| Crystal | Method | Specific interfacial energy [J m⁻²] |
|---|---|---|
| La2Ni3 on BP(001) | ML-r²SCAN | -0.65 |
| TaGe$_2$/InAlAs$_2$(110) interface | ML-r²SCAN | 1.19 |
| VSb$_2$/diamond(110) interface | ML-r²SCAN | 3.88 |
| Mo$_3$Si/AlSb(110) interface | ML-r²SCAN | 1.51 |